# Approximate values from a learned model for materials that may not exist

We ran ML-r2SCAN meta-GGA on Ta2Nb2Pd (Fmmm) and found that its ΘD is 259 K. We ran ML-r²SCAN+rVV10 on BaIrGaTe (P4/nmm, No. 129) and found that its predicted energy gap including spin-orbit interaction is 0.00 eV.